Estimates, from a fitted model

# ML-estimated thermal conductivity κ [W/(m K)]; ML-estimated formation energy [eV/atom]; ML-estimated highest zone-centre phonon frequency [cm⁻¹]; ML-estimated atomic volume [Å³]; ML-estimated Debye temperature [K]
Rb2TiBr6O18 1.0 -0.55 880 16.04 241
Gd2.96Hg0.04Co5O12 5.2 -2.30 710 11.12 470
Fm-3m Ba0.5Sr0.5F2 3.7 -4.20 310 18.18 312
Tl3TaSe4 0.34 -0.59 250 30.4 104
R-3c NaGdTi2O6 2.3 -3.29 820 11.43 564